Machine-learning estimates for known or invented materials (not first-principles results)

ML-r2SCAN+U run on trigonal KTaP2O8 (P-3), v_{K}⁰, potassium-rich environment finished: defect formation energy = 6.77 eV
ML-r2SCANh run on orthorhombic Al3CuSb2Te2 (Pmc2_1), v_{Te}⁰, tellurium-rich environment finished: defect formation energy = 3.27 eV
ML-r2SCAN run on monoclinic Mo7HfN12 (Cm), v_{Hf}⁰, hafnium-rich environment finished: defect formation energy = 6.58 eV
ML-r2SCAN run on rhombohedral Al4PtNiCo2 (R-3m), v_{Co}⁰, cobalt-rich environment finished: defect formation energy = 0.43 eV
ML-r2SCAN run on monoclinic Co3O4 (C2/m), v_{O}⁰, oxygen-rich environment finished: defect formation energy = 3.54 eV
ML-r2SCAN run on orthorhombic MgSb2Se4 (Pnma), v_{Se}⁰, selenium-rich environment finished: defect formation energy = 1.77 eV
ML-r2SCAN run on cubic Cu2Fe4O (Fd-3m), v_{Fe}⁰, iron-rich environment finished: defect formation energy = 0.78 eV
ML-r2SCAN run on tetragonal Al4CuIr15 (P4/mmm), v_{Al}⁰, aluminum-rich environment finished: defect formation energy = 3.40 eV